1L-MoSe2/TaSe2 / ML-r2SCAN+rVV10 with HSE06 band edges (remark: this method failed a lab check) / n-type SBH: 1.58 eV
1L-WSSe (S side down)/PtTe / ML-r2SCAN+rVV10 with HSE06 band edges (remark: this method failed a lab check) / n-type SBH: 0.82 eV
1L-SnS/Sc (10-10) / ML-r2SCAN+rVV10 with HSE06 band edges (remark: this method failed a lab check) / n-type SBH: 0.80 eV
1L-Sb2Te3/Zn (10-10) / ML-r2SCAN+rVV10 with HSE06 band edges (remark: this method failed a lab check) / n-type SBH: -0.15 eV